# Output of a DFT surrogate for possibly hypothetical materials

ML-r2SCAN gives Pd₆SbAu₅ (space group Cmmm, orthorhombic) a states at Fermi level of 0.314 per eV per atom.
ML-r2SCAN predicts that La₂HfIn (space group I4/mmm, tetragonal) has a reflectance (550 nm) of 62.3 %.
ML-r2SCAN predicts that ScV₂Zn₂₀ (space group P3̄m1, trigonal) has an interband ε2 (0.75 eV) of 55.
ML-r2SCAN predicts that CaMg8Ir4 (space group I4/mmm) has an elastic constant (C44) of 35.3 GPa.
ML-r2SCAN+rVV10 gives LiS₄ (space group C2/m, monoclinic) a minimum lattice thermal conductivity of 0.616 W/(m K).
ML-r2SCAN+rVV10 predicts that Cu3VTe2S2 (space group Cmm2) has a density of 5.29 g/cm³.
ML-r2SCAN predicts that Ni₁₅ZnO₁₆ (space group P4/mmm, tetragonal) has a gap slope with pressure of 14 meV/GPa.
ML-r2SCAN predicts that Sc₄TiGaIr₂ (space group R3̄m, rhombohedral) has an elastic constant (C33) of 210 GPa.
ML-r2SCAN+rVV10 gives BiAl2Se4 (space group P4/nnc) a net magnetic moment of 0.000 μB per atom.
ML-r2SCAN predicts that ScCo₄Ag (space group F4̄3m, cubic) has a magnetisation of 0.921 T.
ML-r2SCAN gives Ca₂PdO₄ (space group P4₁22, tetragonal) a zero point energy of 64.8 meV/atom.
ML-HSE06 with spin–orbit coupling gives the AlAsSb (50% Sb)/In₀.₂₅Al₀.₀₆₂₅Ga₀.₆₈₇₅Sb interface on In₀.₃₇₅Al₀.₆₂₅As(001) a predicted first layer's gap of 1.46 eV.